{"formula": "Cu₃Au(111)/ZrN(001) interface", "xc": "ML-r2SCAN+rVV10", "remark": "this method failed a lab check", "work of separation [J/m²]": 2.39}
{"formula": "BaHgS₄Si", "sg": "Pnn2, no. 34", "xc": "ML-r²SCAN", "electronic permittivity": 5.13}
{"formula": "amorphous Ge40As15Ta45", "xc": "ML-r2SCAN+rVV10", "remark": "a learned potential made the glass", "density [g/cm³]": 11.07}
{"formula": "CdGeMg₂S₄", "sg": "Pmn2₁, no. 31", "xc": "ML-r2SCANh", "formation energy [eV/atom]": -1.08}
{"formula": "hexagonal MoC(112̄0)/rhombohedral MgPSe₃(0001)", "xc": "ML-r2SCAN+rVV10 with HSE06 band edges", "remark": "this method failed a lab check", "electron barrier [eV]": 1.51}
{"formula": "Mg2Au", "sg": "Pnma", "case": "(101) surface", "xc": "ML-r²SCAN", "work function [eV]": 3.75}
{"formula": "a-Ge₆₃Te₃₅W₂", "xc": "ML-r2SCAN with HSE06's shift", "remark": "a learned potential made the glass; this method failed a lab check", "estimated Tauc gap [eV]": 0.36}
{"formula": "VNi₂Ga on top of In₂AsP(110)", "xc": "ML-r2SCAN with HSE06 band edges", "remark": "this method failed a lab check", "electron barrier [eV]": -0.20}
{"formula": "CuIrPt", "sg": "P4/nmm, no. 129", "xc": "ML-r²SCAN", "formation energy [eV/atom]": -0.05}
{"formula": "face-centered cubic Ag(111)/cubic LiCl(100) interface", "xc": "ML-r2SCAN+rVV10", "remark": "this method failed a lab check", "work of separation [J/m²]": 0.37}
{"formula": "Ba₅Ra₃Rb₃Sb₇", "sg": "P6₃/mmc, no. 194", "xc": "ML-r2SCAN+rVV10", "shear modulus [GPa]": 14.4}
{"formula": "CaCo₂ScSi₈", "sg": "Pmma, no. 51", "xc": "ML-r²SCAN", "formation energy [eV/atom]": -0.39}
{"formula": "GaP/In₀.₅Al₀.₅As₀.₆₂₅Sb₀.₃₇₅ interface, coherently strained to (001)-oriented InP", "xc": "ML-HSE06 + spin-orbit coupling", "remark": "this method failed a lab check", "electron barrier from the first layer into the second [eV]": 0.38}
{"formula": "Ba₃S₆Sc₂", "sg": "I4/mmm, no. 139", "xc": "ML-r²SCAN", "shear modulus [GPa]": 25.1}
{"formula": "MgPSbSi", "sg": "I2₁2₁2₁, no. 24", "xc": "ML-r²SCAN", "mean lattice thermal conductivity with one isotope of each element at 300 K by the Boltzmann equation in r2SCAN [W/(m K)]": 10.4}
{"formula": "C₂CrGa₂", "sg": "P4/mbm, no. 127", "xc": "ML-r2SCAN, quasi-harmonic to first order", "mean linear thermal expansion at 300 K by r2SCAN [10⁻⁶/K]": 9.5}
{"formula": "Al3Zr on amorphous Al2O3 with 4.5 O/nm² between them", "xc": "ML-r²SCAN", "remark": "a learned potential made the glass; this method failed a lab check", "effective work function [eV]": 3.67}
{"formula": "a-SiO₂-Y₂O₃-GeO₂ (21.8 mol% GeO₂ and 14.9 mol% Y₂O₃, balance SiO₂)", "xc": "ML-r2SCAN+rVV10", "remark": "a learned potential made the glass", "Young's modulus [GPa]": 75}
{"formula": "La₃Mo₂O₁₀", "sg": "C2/m, no. 12", "xc": "ML-r2SCAN and HSE06", "electronic permittivity": 4.95}
{"formula": "H₄K₆Te", "sg": "Cmcm, no. 63", "xc": "ML-r2SCAN+rVV10", "electron effective mass [m_e]": 0.87}
{"formula": "(011̄2) PtS₆Sr₃Zn surface", "sg": "R3̄c, no. 167", "case": "from the bulk band edges", "xc": "ML-r²SCAN", "ionization potential [eV]": 4.54}
{"formula": "ordered Ba₀.₆Sr₀.₄ZrSe₃", "sg": "P1̄, no. 2", "case": "selenium-site vacancy", "xc": "ML-DD-RSH-CAM", "remark": "further charges may be stable", "transition level above valence band (+1/0) [eV]": 1.69}
{"formula": "Y11Fe3Co3Si19", "sg": "Ibam", "xc": "ML-r²SCAN", "bulk modulus [GPa]": 112}
{"formula": "Mn₅Ru₄Ta₉Tc₈W₁₀", "sg": "C2/m, no. 12", "xc": "ML-GGA-PBEsol", "formation energy [eV/atom]": -0.17}
{"formula": "Co₆₇B₂₉Si₄ metallic glass", "xc": "ML-r²SCAN", "remark": "a learned potential made the glass", "formation energy [eV/atom]": -0.04}
{"formula": "AlNiRhZr", "sg": "Pnnm, no. 58", "xc": "ML-r²SCAN", "plasma frequency [eV]": 2.88}
{"formula": "As₃MgSi", "sg": "P2₁/c, no. 14", "xc": "ML-r²SCAN", "hole mass [m_e]": 0.56}
{"formula": "gold containing dissolved chlorine at 450 kelvin", "xc": "ML-r²SCAN", "free energy of segregation to grain boundaries [eV]": -0.56}
{"formula": "CaF₁₅Sb₃", "sg": "Pm, no. 6", "xc": "ML-r²SCAN", "formation energy [eV/atom]": -2.79}
{"formula": "N₃TaW₂", "sg": "P3₁21, no. 152", "xc": "ML-r²SCAN", "mean linear thermal expansion at 300 K [ppm/K]": 4.4}
{"formula": "Cs₃InSb₂", "sg": "Ibam, no. 72", "case": "(In_Sb + Sb_In) defect complex, charge: 0", "xc": "ML-r²SCAN", "energy to exchange two nearby atoms [eV]": 1.41}
{"formula": "(010) Co₆Ni surface", "sg": "C2/m, no. 12", "xc": "ML-RPBE", "adsorption energy of O by RPBE [eV]": -0.10}